Rough figures, taken from calculations and perturbed at random

We ran approximate DFT-HSE06 on a magnesium substitutional on silicon paired with a vacancy on the carbon sublattice (Mg_Si–V_C) in 4H-carborundum (P6_3mc, hexagonal) and found that its complex binding energy for Mg_Si′′ + V_C^× → (Mg_Si-V_C)′′ (> 0 is attractive) is 1.23 eV.

We ran approximate DFT-HSE06 on a fluorine substitutional on oxygen paired with a tungsten substitutional on hafnium (F_O–W_Hf) in monoclinic hafnium zirconate (Pc, monoclinic) (ordered alloy structure) and found that its complex binding energy for F_O^• + W_Hf′ → (F_O-W_Hf)^× (> 0 is attractive) is -0.03 eV.